Estimates for ideal, clean interfaces

Formula	Theory	Remark	Work of separation [J/m²]
MAX-phase V$_{2}$GaC(0001)/monoclinic NbAs$_{2}$(10$\bar{1}$)	estimated r2SCAN+rVV10	-	3.3
tetragonal Ir$_{3}$Si(001)/orthorhombic LiC(011)	estimated r2SCAN+rVV10	this method failed a lab check: work of separation	2.6
tetragonal CuAl$_{2}$(211)/face-centered cubic Pd(110)	estimated r2SCAN+rVV10	-	4.9
Al$_{3}$Sc(111) coating on KCl(001) (rock salt structure)	estimated r2SCAN+rVV10	this method failed a lab check: a work of adhesion's change between two substrates	0.3
rhombohedral PdCoO$_{2}$(01$\bar{1}$2)/hexagonal Ru(0001)	estimated r2SCAN+rVV10	-	3.1
cubic SrHg(100)/face-centered cubic Rh(111)	estimated r2SCAN+rVV10	-	2.8
body-centered cubic V(100)/trigonal Ta$_{2}$C(01$\bar{1}$1)	estimated r2SCAN+rVV10	-	4.7
tetragonal SnO$_{2}$(100)/rhombohedral MgCN$_{2}$(01$\bar{1}$2)	estimated r2SCAN+rVV10	-	0.7